{"compound": "SiAsS glass (atomic ratio Si:As:S = 6:29:65)", "method": "an ML model of a learned potential", "ρ_mass [g/cm3]": 2.6}
{"compound": "GeSiTeSe glass (atomic ratio Ge:Si:Te:Se = 18:10:53:19)", "method": "an ML model of a learned potential", "ρ_mass [g/cm3]": 4.7}
{"compound": "Ge–Al–O glass (29.9 at.% Ge, 4.1 at.% Al and 66 at.% O)", "method": "an ML model of a learned potential", "ρ_mass [g/cm3]": 3.1}
{"compound": "amorphous Co48Ga30Ta22 oxide", "method": "an ML model of a learned potential", "ρ_mass [g/cm3]": 5.1}
{"compound": "amorphous Si71Mn29 oxide", "method": "an ML model of a learned potential", "ρ_mass [g/cm3]": 2.6}
{"compound": "Si–Sc–Mg–Ti–O glass (24.1 at.% Si, 5.7 at.% Sc, 3.5 at.% Mg, 2.1 at.% Ti and 64.5 at.% O)", "method": "an ML model of a learned potential", "ρ_mass [g/cm3]": 2.5}
{"compound": "Y–Si–Ti–La–O glass (16.2 at.% Y, 10.3 at.% Si, 5.2 at.% Ti, 5.2 at.% La and 63.1 at.% O)", "method": "an ML model of a learned potential", "ρ_mass [g/cm3]": 4.5}
{"compound": "amorphous Sb65Al35 oxide", "method": "an ML model of a learned potential", "ρ_mass [g/cm3]": 4.1}
{"compound": "Si–Al–La–O–N glass (19.2 at.% Si, 14.3 at.% Al, 7.3 at.% La, 36.1 at.% O and 23.1 at.% N)", "method": "an ML model of a learned potential", "ρ_mass [g/cm3]": 3.7}
{"compound": "Al–Si–Ta–O glass (30.1 at.% Al, 6.5 at.% Si, 1.5 at.% Ta and 61.9 at.% O)", "method": "an ML model of a learned potential", "ρ_mass [g/cm3]": 3.1}
{"compound": "AsTeSe glass (atomic ratio As:Te:Se = 56:28:16)", "method": "an ML model of a learned potential", "ρ_mass [g/cm3]": 4.9}
{"compound": "GaSiSbTeSe glass (atomic ratio Ga:Si:Sb:Te:Se = 33:7:12:17:31)", "method": "an ML model of a learned potential", "ρ_mass [g/cm3]": 4.8}
{"compound": "Ta–Ti–Si–O glass (15.1 at.% Ta, 13.3 at.% Ti, 2.5 at.% Si and 69.2 at.% O)", "method": "an ML model of a learned potential", "ρ_mass [g/cm3]": 5.4}
{"compound": "GeSbTeSe glass (atomic ratio Ge:Sb:Te:Se = 30:20:28:22)", "method": "an ML model of a learned potential", "ρ_mass [g/cm3]": 5.3}
{"compound": "Si–Mg–Y–O glass (27.6 at.% Si, 7.2 at.% Mg, 1.1 at.% Y and 64.1 at.% O)", "method": "an ML model of a learned potential", "ρ_mass [g/cm3]": 2.4}
{"compound": "Si–La–O glass (32.5 at.% Si, 1 at.% La and 66.5 at.% O)", "method": "an ML model of a learned potential", "ρ_mass [g/cm3]": 2.3}
{"compound": "amorphous Y66Si34 oxide", "method": "an ML model of a learned potential", "ρ_mass [g/cm3]": 4.4}
{"compound": "amorphous Si80Ti20 oxide", "method": "an ML model of a learned potential", "ρ_mass [g/cm3]": 2.4}
{"compound": "amorphous Ge27Ga9Te42Se22", "method": "an ML model of a learned potential", "ρ_mass [g/cm3]": 5.0}
{"compound": "amorphous Ga19S81", "method": "an ML model of a learned potential", "ρ_mass [g/cm3]": 2.5}
{"compound": "GaGeSiTeSe glass (atomic ratio Ga:Ge:Si:Te:Se = 9:47:5:6:33)", "method": "an ML model of a learned potential", "ρ_mass [g/cm3]": 4.7}
{"compound": "amorphous Si68Sr25Sc7 oxide", "method": "an ML model of a learned potential", "ρ_mass [g/cm3]": 2.9}
{"compound": "amorphous As50Mg50 oxide", "method": "an ML model of a learned potential", "ρ_mass [g/cm3]": 3.5}
{"compound": "Si–Ti–Mg–O–N glass (21.3 at.% Si, 8.3 at.% Ti, 6.5 at.% Mg, 60.8 at.% O and 3.2 at.% N)", "method": "an ML model of a learned potential", "ρ_mass [g/cm3]": 2.7}